Estimated by a model fitted to DFT

Task: estimate the ML-HSE06 result for vacancy-assisted Br on As sites (with V_As), q = +3 in AlAs (F-43m) (zinc-blende).
Answer: energy barrier for diffusion (excluding formation) 2.49 eV

Task: estimate the ML-estimated r2SCAN result for Cu atom at an interstitial site carrying total charge 0 in BN (F-43m) (zinc-blende).
Answer: migration barrier 0.77 eV

Task: estimate the ML-r2SCAN result for Cl interstitial in the -1 charge state in bulk 2H-WS2.
Answer: diffusion barrier 0.96 eV

Task: estimate the ML-estimated r2SCAN result for the Ga interstitial in charge state +3 in orthorhombic YF3.
Answer: migration energy 1.58 eV

Q: What does estimated r2SCAN give for the interstitial B atom with charge +1 in GeO2 (α-quartz)?
A: The kinetic barrier to long-range diffusion is 1.51 eV.

Q: What does estimated HSE06 give for the Co interstitial in charge state +3 in C (diamond-cubic)?
A: The kinetic barrier to long-range diffusion is 2.21 eV.

Task: estimate the estimated HSE06 result for Cu migration by the interstitial mechanism in HfO2 (Pca21) (polar orthorhombic, charge 0).
Answer: migration barrier 1.23 eV

Task: estimate the ML-r2SCAN result for W(i) with charge +4 in Y2O3 (bixbyite).
Answer: hopping barrier for long-range diffusion 2.23 eV

Q: What does ML-r2SCAN give for Ag migration by the vacancy mechanism in NiSi (Pnma) (orthorhombic, on Si's site, paired with a vacancy of Si)?
A: The kinetic barrier to long-range diffusion is 1.83 eV.

Task: estimate the ML-r2SCAN result for Sb atom at an interstitial site in charge state +1 in zinc-blende BAs.
Answer: long-range migration barrier 1.59 eV

Task: estimate the ML-HSE06 result for interstitially diffusing P with charge +1 in α-Al2O3.
Answer: hopping barrier for long-range diffusion 1.88 eV

Q: What does surrogate r2SCAN give for interstitial B atoms with charge -1 in CdTe (zinc-blende)?
A: The activation energy for migration is 0.76 eV.

Q: What does ML-estimated DFT-r2SCAN give for vanadium migration by the interstitial mechanism in WSe2 (P63/mmc) (bulk 2H, charge +1)?
A: The migration barrier is 1.27 eV.

Q: What does surrogate r2SCAN give for W atom at an interstitial site with charge +6 in wurtzite GaN?
A: The migration energy is 2.13 eV.

Q: What does estimated HSE06 give for substitutional Se on the O sublattice diffusing with a O vacancy in the +2 charge state in TiO2 (anatase)?
A: The migration barrier is 2.2 eV.

Task: estimate the ML-estimated r2SCAN result for As atom at an interstitial site in the +5 charge state in LaAlO3 (R-3c) (rhombohedral).
Answer: migration barrier 2.79 eV

Task: estimate the surrogate r2SCAN result for B hopping via vacancies in TiN (Fm-3m) (rock-salt, on Ti's site, paired with a vacancy of Ti).
Answer: long-range migration barrier 3.09 eV

Q: What does ML-estimated r2SCAN give for vacancy-mediated Ta diffusion in GaSb (F-43m) (zinc-blende, on Ga's site, paired with a vacancy of Ga, charge -2)?
A: The rate-limiting migration barrier is 1.8 eV.

Q: What does ML-r2SCAN give for substitutional K on the La sublattice diffusing with a La vacancy with charge -5 in hexagonal La2O3?
A: The energy barrier for diffusion (excluding formation) is 1.93 eV.

Task: estimate the surrogate r2SCAN result for the Co interstitial carrying total charge 0 in wurtzite ZnO.
Answer: migration enthalpy 0.45 eV

Q: What does ML-predicted r2SCAN give for the +2 state of Ag_int in SnO (P4/nmm) (tetragonal)?
A: The migration barrier is 0.53 eV.

Task: estimate the ML-predicted HSE06 result for N interstitial in charge state +3 in 4H-SiC.
Answer: migration energy 1.58 eV

Q: What does ML-estimated r2SCAN give for S on the O site paired with a O vacancy in the +2 charge state in bixbyite Sc2O3?
A: The hopping barrier for long-range diffusion is 1.8 eV.

Q: What does ML-r2SCAN give for the Zn interstitial in charge state +1 in orthorhombic Si2N2O?
A: The migration barrier is 0.46 eV.